| Crystal | Symmetry | Method | Imaginary dielectric function ε_2 (interband only) at 0.75 eV |
|---|---|---|---|
| La2Ir3In intermetallic | No. 194 | ML-r²SCAN | 49.5 |
| Rh3Te2 | Cmcm | ML-r²SCAN | 38.5 |
| LaRhBN | No. 129 | ML-r²SCAN | 11.8 |
| Ca7Ta3Ti7Nb4Au7 | No. 129 | ML-r²SCAN | 42.1 |